Estimates, from a fitted model

# ML-estimated bandgap [electronvolts]; ML-estimated bulk modulus B [GPa]; ML-estimated rigidity modulus [gigapascals]
K<sub>4</sub>MgAs<sub>2</sub>Se<sub>6</sub> [C2] 2.0 17.6 9.2
Ga<sub>1.9</sub>Cu<sub>0.1</sub>S<sub>2.95</sub> 2.6 50 25.2
Cs<sub>2</sub>Si<sub>2</sub>Mg<sub>3</sub>S<sub>8</sub> 4.4 25.2 14.5
Ca<sub>2</sub>Ge<sub>2</sub>MnS<sub>6</sub>O 3.1 49.4 20.2
Nd<sub>1.96</sub>Gd<sub>0.04</sub>Si<sub>2</sub>O<sub>7</sub> [P4<sub>1</sub>] 6.4 127 58
Ti0.08La1.92NiO4 [Cmce] 3.7 130 64
CaSbBrO<sub>2</sub> 3.6 41.0 20.8
GaNa<sub>6</sub>P<sub>3</sub> 1.4 31.0 15.5
FeBrO 2.3 32.6 18.7
SrAs<sub>6</sub>O<sub>15</sub> [P2<sub>1</sub>/c] 4.2 65 35.2
SnGe<sub>2</sub>O<sub>4</sub> 2.9 47.3 30.3
RbNbSe<sub>1.9</sub>S<sub>0.1</sub>O<sub>7</sub> 4.0 29.1 22.8
Pt<sub>3</sub>Rb<sub>2</sub>Se<sub>6</sub> [Pca2<sub>1</sub>] 1.2 25.6 12.1
K<sub>0.3</sub>Na<sub>0.7</sub>F 10.7 42.1 24.9
Ag<sub>2</sub>SrGeSe<sub>4</sub> 1.4 40.6 15.3
Bi<sub>2</sub>Se<sub>2.19</sub>S<sub>0.81</sub> [R-3m] 0.37 43.4 20.9
H<sub>0.6</sub>F<sub>1.4</sub> 5.9 6.4 4.15
Cs<sub>2</sub>Ca<sub>3</sub>P<sub>4</sub>O<sub>14</sub> 6.8 43.9 25.5
LiTl3CrS4 1.2 23.7 10.8
CsSbS<sub>0.06</sub>Se<sub>1.94</sub> 1.6 15.6 8.2
Zn<sub>2</sub>W<sub>0.18</sub>Te<sub>2.82</sub>O<sub>8</sub> 3.8 48.0 21.6
BaLi<sub>2</sub>Sn<sub>0.53</sub>Ti<sub>0.47</sub>O<sub>4</sub> 4.0 90 51
Ag<sub>3</sub>V<sub>0.25</sub>Ta<sub>0.75</sub>Te<sub>4</sub> 1.2 20.8 9.7
CaAg<sub>2</sub>O<sub>2</sub> 2.7 90 29.3
Nd0.99Sm0.01BSb2O8 3.5 118 52
LaCrSe2O 1.0 89 42.3
Sr3V2(SeO4)4 2.7 52 25.7
Rh0.1Fe0.9AgSe2 0.29 41.7 14.3
AsRuSe [P2<sub>1</sub>/c] 1.0 135 97
H2SnO3 4.5 87 52
KBr0.9Cl0.1 7.1 15.7 7.9
Zn0.8Cd2.2P2 [P42/nmc] 0.9 66 26.5